Machine-learning estimates, not calculations

TiSi₂(111) (Fddd)/Co(101̄1) (P6₃/mmc) interface
functional: surrogate r2SCAN+rVV10
work of separation W_sep: 4.18 J/m^2

Sr₂TiO₄(001) (I4/mmm)/Cs₂HgO₂(001) (I4/mmm) interface
functional: surrogate r2SCAN+rVV10
work of separation W_sep: 0.26 J/m^2

Pna21 CdP2(010) on P63mc AlN(11-20)
functional: surrogate r2SCAN+rVV10
work of separation W_sep: 0.73 J/m^2

Fm-3m NdTe(100) on Fm-3m Th(100)
functional: surrogate r2SCAN+rVV10
work of separation W_sep: 1.37 J/m^2

Ti₈C₅(011̄2) (R3̄m)/ZnGa₂O₄(100) (Fd3̄m) interface
functional: surrogate r2SCAN+rVV10
remark: this method failed a lab check: work of separation
work of separation W_sep: 3.63 J/m^2

CoSi₂(110) (Fm3̄m)/Dy(101̄0) (P6₃/mmc) interface
functional: surrogate r2SCAN+rVV10
work of separation W_sep: 3.84 J/m^2

I4/mcm Zr2Ni(110) on Fm-3m SrF2(111)
functional: surrogate r2SCAN+rVV10
remark: this method failed a lab check: work of separation
work of separation W_sep: 0.95 J/m^2

Ta(110) (Im3̄m)/MgSe₂(110) (Pa3̄) interface
functional: surrogate r2SCAN+rVV10
remark: this method failed a lab check: work of separation
work of separation W_sep: 3.04 J/m^2

MoP₂(010) (Cmc2₁)/Na₂PtO₂(011) (Immm) interface
functional: surrogate r2SCAN+rVV10
remark: this method failed a lab check: work of separation
work of separation W_sep: 0.7 J/m^2

TiAl(101) (P4/mmm)/VB₂(101̄1) (P6/mmm) interface
functional: surrogate r2SCAN+rVV10
work of separation W_sep: 3.9 J/m^2

Pt₅Se₄(001) (P2₁/c)/ScRh₃(111) (Pm3̄m) interface
functional: surrogate r2SCAN+rVV10
work of separation W_sep: 2.47 J/m^2

P63/mcm Zr5Al3C(10-10) on I4/m Ba2CaWO6(001)
functional: surrogate r2SCAN+rVV10
remark: this method failed a lab check: work of separation
work of separation W_sep: 1.54 J/m^2

I4/mmm SrGa4(112) on P6/mmm ZrB2(10-11)
functional: surrogate r2SCAN+rVV10
work of separation W_sep: 2.08 J/m^2

NiB(010) (Cmcm)/LaBr₃(112̄0) (P6₃/m) interface
functional: surrogate r2SCAN+rVV10
remark: this method failed a lab check: work of separation
work of separation W_sep: 0.34 J/m^2

Rh(100) (Fm3̄m)/MgAg(100) (Pm3̄m) interface
functional: surrogate r2SCAN+rVV10
work of separation W_sep: 3.45 J/m^2

ZrSi₂(021) (Cmcm)/Si(110) (Fd3̄m) interface
functional: surrogate r2SCAN+rVV10
remark: this method failed a lab check: work of separation
work of separation W_sep: 2.34 J/m^2